Estimated by a model fitted to DFT

Pm-3m TmTl(100) on Fm-3m Ir(111) by ML-r2SCAN+rVV10 → W_sep 4.44 J m⁻²
hexagonal YGa2(10-11)/β-DyH2(111) interface by ML-r2SCAN+rVV10 → W_sep 1.52 J m⁻²
P4132 Ta3Al2C(100) on Fm-3m NbC(100) by ML-r2SCAN+rVV10 → W_sep 3.45 J m⁻²
cubic MgPd(110)/tetragonal HgCdTe2(100) [zincblende (110)] interface by ML-r2SCAN+rVV10 (remark: this method failed a lab check: work of separation) → W_sep 1.39 J m⁻²
I41/amd ThCl4(001) on Pnma SrHfO3(010) by ML-r2SCAN+rVV10 → W_sep 0.93 J m⁻²
hexagonal NbB2(0001)/cubic ThN(100) interface by ML-r2SCAN+rVV10 → W_sep 3.43 J m⁻²
body-centered cubic Nb(110)/B3 AlSb(100) interface by ML-r2SCAN+rVV10 (remark: this method failed a lab check: work of separation) → W_sep 2.48 J m⁻²
CsCl-type HoMg(110)/α-Ga(111) interface by ML-r2SCAN+rVV10 → W_sep 2.37 J m⁻²
rhombohedral Al2O3(01-12)/cubic Rb2PtCl6(100) interface by ML-r2SCAN+rVV10 → W_sep 0.32 J m⁻²
B2 HoHg(100)/cubic GaAs(110) interface by ML-r2SCAN+rVV10 (remark: this method failed a lab check: work of separation) → W_sep 2.23 J m⁻²
tetragonal TiAl(110)/hexagonal Ti(0001) interface by ML-r2SCAN+rVV10 → W_sep 3.86 J m⁻²
TaN(10-10) (P-6m2)/orthorhombic V2B3(111) interface by ML-r2SCAN+rVV10 → W_sep 2.45 J m⁻²
R-3m Sb2Te2Se(0001) on I4/mmm Ba2PbO4(110) by ML-r2SCAN+rVV10 → W_sep 0.34 J m⁻²
cubic YSb(100)/hexagonal LaCu2(10-11) interface by ML-r2SCAN+rVV10 → W_sep 1.42 J m⁻²
Ru(0001) on a MnP-type PtSi(210) substrate by ML-r2SCAN+rVV10 (remark: this method has passed no lab check, and failed one on pairs that react) → W_sep 3.34 J m⁻²
I4/mcm Mo5Si3(110) on P-6m2 WN(0001) by ML-r2SCAN+rVV10 → W_sep 5.85 J m⁻²
tetragonal Ba2Nb5O9(001)/cubic CuI(100) interface by ML-r2SCAN+rVV10 (remark: this method failed a lab check: work of separation) → W_sep 0.95 J m⁻²
P-3m1 Ta2C(01-11) on I4/mcm W5Si3(101) by ML-r2SCAN+rVV10 → W_sep 4.79 J m⁻²
Fm-3m TiN(100) on Cmcm LaRh(111) by ML-r2SCAN+rVV10 → W_sep 1.53 J m⁻²
cubic ScSe(100)/rhombohedral NaInSe2(10-14) interface by ML-r2SCAN+rVV10 (remark: this method failed a lab check: work of separation) → W_sep 0.76 J m⁻²
tetragonal TiSb2(110)/hexagonal Re(0001) interface by ML-r2SCAN+rVV10 → W_sep 3.26 J m⁻²
ζ-Fe2N-type V2C(110)/cubic Cs2PtCl6(100) interface by ML-r2SCAN+rVV10 (remark: this method failed a lab check: work of separation) → W_sep 0.72 J m⁻²
cubic CoSi2(111)/fcc Cu(100) interface by ML-r2SCAN+rVV10 → W_sep 3.03 J m⁻²
P63/mmc Nb2GaC(0001) on Fd-3m PrPt2(110) by ML-r2SCAN+rVV10 → W_sep 4.08 J m⁻²
NiAl(110) on a molybdenum disilicide-type MoSi2(110) substrate by ML-r2SCAN+rVV10 (remark: this method has passed no lab check, and failed one on pairs that react) → W_sep 3.36 J m⁻²
rhombohedral Ca2PI(0001)/tetragonal Bi2O2Se(103) interface by ML-r2SCAN+rVV10 → W_sep 0.22 J m⁻²
I-42m Cu2HgGeS4(001) on Pbam Bi2Al4O9(001) by ML-r2SCAN+rVV10 → W_sep 0.53 J m⁻²
Pm-3m TiRu(100) on I-4 Ni3P(100) by ML-r2SCAN+rVV10 → W_sep 5.15 J m⁻²
orthorhombic perovskite BaTiO3(100)/tetragonal LaOF(100) interface by ML-r2SCAN+rVV10 → W_sep 2.06 J m⁻²
cubic KCl(100)/SiC(100) (F-43m) interface by ML-r2SCAN+rVV10 → W_sep 0.61 J m⁻²
CsCl-type HoRh(110)/rhombohedral BaGeF6(10-10) interface by ML-r2SCAN+rVV10 (remark: this method failed a lab check: work of separation) → W_sep 1.24 J m⁻²
cubic HoTl(100)/hexagonal Nb5N6(10-10) interface by ML-r2SCAN+rVV10 → W_sep 4.29 J m⁻²